{"formula": "cubic Tb2Pt2S7", "sg": "Fd-3m, no. 227", "xc": "ML-r²SCAN", "hole eff. mass [m_0]": 1.0}
{"formula": "NaInO2", "sg": "I4/mcm", "xc": "ML-r2SCAN+rVV10", "hole eff. mass [m_0]": 1.7}
{"formula": "orthorhombic Li6H12IrRh", "sg": "Pnma, no. 62", "xc": "ML-r²SCAN", "hole eff. mass [m_0]": 5}
{"formula": "hexagonal CrFeO4", "sg": "P6_3, no. 173", "xc": "ML-r2SCAN+U", "hole eff. mass [m_0]": 4}
{"formula": "rhombohedral Y4Ti3S12", "sg": "R3c, no. 161", "xc": "ML-r²SCAN", "hole eff. mass [m_0]": 0.9}
{"formula": "monoclinic KBa2ReN4", "sg": "P2_1, no. 4", "xc": "ML-r²SCAN", "hole eff. mass [m_0]": 8}
{"formula": "triclinic KPuO2(SO4)", "sg": "P-1, no. 2", "xc": "ML-r²SCAN", "hole eff. mass [m_0]": 18}
{"formula": "K6U2W4O21", "sg": "P-1", "xc": "ML-r²SCAN", "hole eff. mass [m_0]": 13}